Neural-network predictions for known or invented materials (not first-principles results):

- Ti2GeO2 (space group P63/m): ML-DFT (r2SCAN) energy of formation -2.20 eV/atom
- LaRh2Si (space group P63/mmc): ML-DFT (r2SCAN) plasma frequency 3.52 eV
- LaOs2 contact on 3C-SiC(110): ML-r2SCAN with HSE06 band edges (remark: this method failed a lab check) electron barrier 0.49 eV
- potassium chloroplatinate (K2PtCl6) (space group Fm-3m), neutral vacant K site, potassium-rich environment: ML-DFT (r2SCAN) defect formation energy 5.98 eV
- Sr4Nb2O9 (space group P21/c), (100) surface: ML-DFT (r2SCAN) ionization energy 4.51 eV
- amorphous Al48Hf39Si13 oxide: ML-r2SCAN+rVV10 (remark: a learned potential made the glass) formation energy -3.38 eV/atom
- HfZrLaOx glass (Hf:Zr:La = 67:18:15): ML-r2SCAN with HSE06's shift (remark: a learned potential made the glass; this method failed a lab check) predicted Tauc gap 5.36 eV
- BaAuScS2Po (space group P1), Au migration by the interstitial mechanism, charge: 1, path: the easiest: ML-r2SCAN+rVV10 on a learned potential's paths migration barrier 0.32 eV
- ScAs contact on Si(110), with segregated C: ML-DFT (r2SCAN) interface energy 1.30 J/m²
- CsNa(NO3)2 (space group C2/c), O vacancy hopping, ion charge: -2, path: the easiest: ML-HSE06 on a learned potential's paths migration barrier 0.58 eV
- Pb(111) on CeO2(111): ML-r2SCAN+rVV10 (remark: this method failed a lab check) work of separation 0.64 J/m²
- Mg5PdAu6 (space group Immm): ML-DFT (r2SCAN) predicted band gap 0.00 eV